{"formula": "amorphous Mg37.4Al13.8O29.7N19", "xc": "ML-r2SCAN with HSE06's shift", "remark": "a learned potential made the glass; this method failed a lab check", "predicted optical band gap E_g from the Tauc plot [eV]": 3.15}
{"formula": "CaTl2S4", "sg": "Pnma", "case": "vacancy on the Ca sublattice", "xc": "an ML model of the study of a defect (r2SCAN, against HSE06's band edges, with one trapped carrier's self-interaction removed)", "remark": "further charges may be stable", "defect formation energy for a midgap Fermi level, minimized over the allowed atomic chemical potentials [eV]": 1.20}
{"formula": "Y2CdS4", "sg": "Fd-3m", "case": "(311)-oriented surface", "xc": "ML-DFT (r2SCAN)", "surface energy per unit area [J/m2]": 0.77}
{"formula": "melt-quenched amorphous Al–Si–B–Hf–O (12.8 at.% Al, 12.1 at.% Si, 7 at.% B, 4.8 at.% Hf and 63.4 at.% O)", "xc": "ML-DFT (r2SCAN)", "remark": "a learned potential made the glass", "DC dielectric constant": 6.45}
{"formula": "CsNa4Cu3P16", "sg": "R3", "xc": "ML-DFT (r2SCAN)", "m_e* [m0]": 0.86}
{"formula": "Ca3MgSnTe5", "sg": "P3m1", "xc": "ML-DFT (r2SCAN)", "effective hole mass [m0]": 0.61}
{"formula": "Hf4Th12Pd2C11", "sg": "Cmcm", "xc": "ML-DFT-PBEsol", "electrical resistivity at 300 K [μΩ-cm]": 84}
{"formula": "LaSc3GaSi2Rh2", "sg": "I-42m", "xc": "ML-DFT (r2SCAN)", "E_f [eV atom⁻¹]": -0.92}
{"formula": "Ni4B3/Si(111) contact", "xc": "ML-DFT (r2SCAN)", "γ_int [J/m2]": 0.48}
{"formula": "ScZr3C2", "sg": "P2/m", "xc": "ML-DFT (r2SCAN)", "E_f [eV atom⁻¹]": -0.68}
{"formula": "MgTa5C6", "sg": "C2/m", "xc": "ML-DFT (r2SCAN)", "α_V/3 at 300 K [10⁻⁶/K]": 6.1}
{"formula": "crystalline Mo electrode on a-HfSiO4", "xc": "ML-DFT (r2SCAN)", "remark": "a learned potential made the glass; this method failed a lab check", "effective work function (EWF) [eV]": 4.30}
{"formula": "C23H32N4", "sg": "P1", "xc": "ML-r2SCAN+rVV10", "effective hole mass [m0]": 10.8}
{"formula": "Sc2Pd3Cu3", "sg": "Pmmm", "xc": "ML-DFT (r2SCAN)", "free-carrier plasma frequency [eV]": 3.98}
{"formula": "Pd2Si/AlAs(001) contact", "xc": "ML-DFT (r2SCAN)", "γ_int [J/m2]": 0.99}
{"formula": "lithium amide", "sg": "P-42_1m", "xc": "ML-GW (G0W0@r2SCAN)", "predicted bandgap energy [eV]": 6.47}
{"formula": "Mg5SeS4", "sg": "I4/mmm", "case": "F on S's site", "xc": "ML-hybrid DFT (HSE06)", "remark": "further charges may be stable", "transition level ε(0/-) measured from the VBM [eV]": 3.49}
{"formula": "CuScS2", "sg": "P3m1", "case": "substitutional vanadium on the Sc site", "xc": "ML-DD-RSH-CAM", "remark": "further charges may be stable", "transition level ε(0/-) measured from the VBM [eV]": 0.83}
{"formula": "Pb(001) on top of rock salt-structured NaF(001)", "xc": "ML-r2SCAN+rVV10", "remark": "this method failed a lab check", "reversible work per unit area to separate the interface into two free surfaces [J/m2]": 0.22}
{"formula": "Mg4Ta7Mn", "sg": "P4/mmm", "xc": "ML-DFT-PBEsol", "E_f [eV atom⁻¹]": 0.10}
{"formula": "Hf2TiGeO8", "sg": "Pmmm", "xc": "ML-DFT (r2SCAN)", "predicted bandgap energy [eV]": 2.32}
{"formula": "Zr10Al3As3", "sg": "P-62m", "case": "(10-10)-oriented surface", "xc": "ML-DFT (r2SCAN)", "WF [eV]": 4.22}
{"formula": "Pt2Sn3/AlGaN2(000-1) contact", "xc": "ML-DFT (r2SCAN)", "γ_int [J/m2]": 1.99}
{"formula": "BaMg2Si2", "sg": "P2_1/m", "xc": "ML-DFT (r2SCAN)", "electrical resistivity at 300 K [μΩ-cm]": 63}
{"formula": "amorphous TaZrBP (atomic ratio Ta:Zr:B:P = 31:14:41:14)", "xc": "ML-DFT (r2SCAN)", "remark": "a learned potential made the glass", "per-atom formation energy [eV atom⁻¹]": -0.50}
{"formula": "Cs3KRb2B6Br24", "sg": "C2221", "xc": "ML-r2SCAN+rVV10", "bulk modulus B_0 [GPa]": 11.0}
{"formula": "double-layer CoS2", "xc": "ML-r2SCAN+rVV10", "remark": "this method failed a lab check", "energy per unit area required to separate the layers [J/m2]": 0.711}
{"formula": "amorphous Zr62La38 oxynitride with 28% N", "xc": "ML-r2SCAN with HSE06's shift", "remark": "a learned potential made the glass; this method failed a lab check", "predicted optical band gap E_g from the Tauc plot [eV]": 3.40}
{"formula": "half-Heusler TaPtGa", "case": "vacancy on the Ga sublattice", "xc": "ML-DD-RSH-CAM", "remark": "further charges may be stable", "transition level ε(0/-) measured from the VBM [eV]": 0.73}
{"formula": "Ba3Bi2Te6", "sg": "R-3m", "case": "neutral vacancy on the Ba sublattice, Ba-rich", "xc": "ML-r2SCAN+rVV10", "E_f [eV]": 5.56}
{"formula": "amorphous Si28.5La5.8O65.7", "xc": "ML-DFT (r2SCAN)", "remark": "a learned potential made the glass", "ΔE_form [eV atom⁻¹]": -3.05}
{"formula": "RaGa2O4", "sg": "Cmce", "case": "(100)-oriented surface", "xc": "ML-DFT (r2SCAN)", "surface energy per unit area [J/m2]": 0.87}